Estimates, from a fitted model

For each compound: ML-estimated optical dielectric constant; ML-estimated shear modulus [GPa]; ML-estimated bulk modulus K [GPa]
Yb$_6$Si$_2$O$_{13}$, 3.48 69 150
Ba2ZnAsSb, 9.6 20.8 37
Hf$_{0.15}$S$_{0.85}$O$_2$, 3.06 12.6 16
CsZnF$_3$, 2.22 23.0 43
LiInOsSe$_4$, 8.1 16.8 35
Ti2N2O, 9.3 90 200
VN$_4$, 6.9 30.2 40
Al$_{0.28}$In$_{0.0116}$P$_{0.0284}$Ga$_{0.68}$N, 4.79 113 200
Rb2OsCl6 (space group Fm-3m), 3.49 7.1 15
Ag$_2$MnSiSe$_4$, 6.7 14.6 52
CBr$_2$, 3.61 5.0 9
CrF$_6$, 2.68 7.7 11
Ca$_2$La$_2$O$_5$, 4.00 56 110
AgH (space group Fm-3m), 7.7 19.1 57
HgN0.4Cr1.6O4, 5.2 44.5 150
Sr$_4$Mo$_3$S$_{10}$, 7.7 28.9 59
SnGe$_2$Se$_6$, 6.8 12.5 20